{"compound": "rhombohedral CoGaSbPo", "space_group": "No. 160", "method": "ML-r2SCAN+rVV10", "wavelength (dip in reflectance) [nm]": 517}